NaTaO₃/NaNbO₃ heterojunction (substrate: PrScO₃(001)) | an ML model of a dielectric-dependent hybrid + spin-orbit coupling (remark: this method failed a lab check) | VBM of NaTaO₃ relative to NaNbO₃ -0.20 eV
SrₓPb₁₋ₓZrO₃ (x = 0.5)/BaHfₓSn₁₋ₓO₃ (x = 0.75) heterojunction (substrate: BaSnO₃(001)) | an ML model of a dielectric-dependent hybrid + spin-orbit coupling (remark: this method failed a lab check) | CBM of BaHf₀.₇₅Sn₀.₂₅O₃ relative to Sr₀.₅Pb₀.₅ZrO₃ 0.61 eV
non-crystalline Ge–Si–As–Te (35 at.% Ge, 6 at.% Si, 14 at.% As and 45 at.% Te) | ML-r2SCAN+D3 (remark: a learned potential made the glass) | formation energy 0.06 eV/atom
WSi₂N₄ monolayer on a Ti₂CCl₂ electrode | ML-r2SCAN+rVV10 | unrelaxed W_sep 0.29 J/m2
Pt9Zn2Sb (P4/mmm), (112) surface | ML-r2SCAN | specific surface energy 1.50 J/m2
trigonal TiRuCo₂Si₂ (P3m1) | ML-PBEsol | estimated electronic band gap 0.00 eV
orthorhombic Cs₂AuVS₄ (113) (Fddd) | ML-r2SCAN+rVV10 | specific surface energy 0.26 J/m2
Ag (001) deposited on TiO2-terminated SrTiO₃ (001) (cubic perovskite type) | ML-r2SCAN+rVV10 with HSE06 band edges | Schottky barrier height for electrons 0.20 eV
Pnma SrSnO₃ (010)/I4₁/a BaMoO₄ (112) interface, fit 2 | ML-r2SCAN+rVV10 with HSE06 band edges | VBM of SrSnO₃ relative to BaMoO₄ 1.29 eV
arsenene monolayer on a Pt (110) electrode | ML-r2SCAN+rVV10 with HSE06 band edges (remark: this method failed a lab check) | Schottky barrier height for electrons 0.88 eV
rhombohedral Rb₈H₃Cl₄F (R3̄m) | ML-r2SCAN+rVV10 | K0 17.3 GPa
trigonal Ca₂VO₃ (P3̄m1) | ML-r2SCAN | K0 140 GPa
monoclinic Cs₂ZrW₂TeO₁₂ (110) (C2/m) | ML-r2SCAN | specific surface energy 0.86 J/m2
monoclinic Ag₂Mg₂Mn₃FePd₂(PO₄)₆ (C2) | ML-r2SCAN+U | K0 119 GPa
triclinic SrCaMgP₂ (P1) | ML-r2SCAN+rVV10 | hole eff. mass 0.74 m_e
triclinic BaRa₃Gd₂Ta₂O₁₂ (P1) | ML-r2SCAN+rVV10 | estimated electronic band gap 3.79 eV
non-crystalline ScGeOx (Sc:Ge = 86:14) | ML-r2SCAN (remark: a learned potential made the glass) | total dielectric constant (electronic + ionic) 18.2
Sc3Si5 on AlAs(001) | ML-r2SCAN | specific interfacial energy 0.35 J/m2
Pm3̄m Ca₃SnO (110)/I4/mmm Ca₄As₂O (101) | ML-r2SCAN+rVV10 (remark: this method failed a lab check) | interfacial work of separation 1.30 J/m2
tetragonal Hf₃Ni₄Bi₄ (I4̄2m), Hᵢ center | ML-HSE06 (remark: further charges may be stable) | (0/+) level relative to the valence band maximum 0.50 eV
cubic WGe (100) (P2₁3) | ML-r2SCAN | work function 4.40 eV
cubic Er₈Mg₁₂U₃In₉ (F4̄3m) | ML-r2SCAN+rVV10 | modulus of elasticity in shear 36.0 GPa
MgIn2O4 (P4122), interstitial Mg | ML-DD-RSH-CAM (remark: further charges may be stable) | (-/0) level relative to the valence band maximum 4.96 eV
tetragonal Ni₂InGe₆ (I4/mmm) | ML-r2SCAN | estimated electronic band gap 0.00 eV
RbAgZnSe2 (Cmme), Se vacancy, in the growth that favours it most | ML-r2SCAN+rVV10 with HSE06 band edges (remark: further charges may be stable) | formation energy with the Fermi level at midgap 1.97 eV
orthorhombic Rb₂CoPd₂Se₄ (Fmmm) | ML-HSE06 | estimated electronic band gap 1.58 eV
cubic iridium (Ir) (Fm3̄m), dilute Sr dopant | ML-r2SCAN | enthalpy of dissolution of the solute from its elemental form 3.53 eV
monoclinic SrLa₂Nb₂WO₁₂ (C2/c) | ML-r2SCAN | K0 95 GPa
O in Mo at 750 K | ML-r2SCAN | Gibbs energy of GB segregation -2.65 eV
tetragonal MnFe₇As₂ (I4/mmm) | ML-r2SCAN, quasi-harmonic to first order | r²SCAN orientation-averaged coefficient of linear thermal expansion at 300 K 14.1 ×10⁻⁶ K⁻¹
hexagonal LiLa₃GeS₇ (112̄0) (P6₃) | ML-r2SCAN | ionization potential 4.56 eV
tetragonal RuMnO₄ (I4₁md) | ML-r2SCAN+U | formation energy per atom -1.56 eV/atom